Surrogate-model predictions

Pm-3m CsBr(110) on R-3m CuGaO2(01-12) / surrogate r2SCAN+rVV10 / work of separation 0.6 J/m²